Approximate values: calculated results with some random noise added.

The approximate r2SCAN+rVV10 with HSE06 band edges value of the CBO (Ba4Sb2O − InP) for tetragonal Ba4Sb2O (001)/cubic InP (100) is 0.3 eV.
We consider a vacancy–aluminum defect pair (V_O–Al_Mg) in cubic magnesium oxide (MgO) (Fm-3m), for which the approximate PBE0 Eb ((Al_Mg–V_O)^3+ formed from Al_Mg^1+ + V_O^2+, positive means attraction) is -0.76 eV.
The approximate DFT-r2SCAN energy of segregation from the germanium interior to the interface for the GaAs/Ge(110) heterojunction with Li incorporated interstitially at the interface (sheet concentration of 1.46×10¹⁴ atoms/cm²) is -0.1 eV.
Estimated (2+/1+) thermodynamic transition level above the valence band edge for Lu on Hf's site next to Mg on Hf's site in monoclinic HfO2 (P21/c) (remark: the host may rearrange around Lu_Hf–Mg_Hf(+2); the host may rearrange around Lu_Hf–Mg_Hf(+1)) (approximate PBE0): about 0.6 eV.
In the case of a vacancy–magnesium defect pair (V_B–Mg_B) in h-BN (remark: Mg_B–v_B(-1) has rearranged away from the named sites; Mg_B–v_B can rearrange into a lower defect; v_B can rearrange into a lower defect), the Eb ((Mg_B–V_B)^1- formed from Mg_B^0 + V_B^1-, positive means attraction) from approximate PBE0 is 2.84 eV.
Density functional theory with approximate DFT-r2SCAN puts the ΔE_seg (Al0.5Ga0.5As bulk → interface) for H_i at the Al0.5Ga0.5As/GaAs(001) heterointerface (sheet concentration of 1.56×10¹⁴ atoms/cm²) at about -0.01 eV.
For the ΔE_seg (Si0.75Ge0.25 bulk → interface) of Al_Ge or Al_Si at the Si0.75Ge0.25/Si(110) interface (sheet concentration of 1.19×10¹⁴ atoms/cm²) (remark: the alloy is an ordered stand-in), approximate DFT-r2SCAN yields about -0.02 eV.
Based on approximate DFT-HSE06, the (0/2-) thermodynamic transition level above the valence band edge for a nitrogen–niobium defect pair (N_i–Nb_Hf) in monoclinic HfO2 (remark: Nb_Hf–N_i(-2) can rearrange into a lower defect; Nb_Hf–N_i can rearrange into a lower defect) is estimated at 3.18 eV.
Our approximate DFT-r2SCAN estimate of the three-dimensional migration energy for diffusion of interstitial aluminum in zinc-blende ZnSe (triply positive) (remark: In r2SCAN a form with the displaced host atom further from the guest, or the host further rearranged, lies up to 0.2 eV below the lowest compact form) is 1.78 eV.
The approximate r2SCAN with HSE06 band edges result for the Schottky barrier to the conduction band of the interface between TiAl3 and GaN (0001) (remark: this method failed its lab check) is about 0.7 eV.
Approximate DFT-r2SCAN metastable (1+/0) thermodynamic transition level above the valence band edge for a vacancy–sulfur defect pair (V_P–S_P) in zinc-blende InP (remark: the host may rearrange around S_P–v_P(0)): about 1.16 eV.
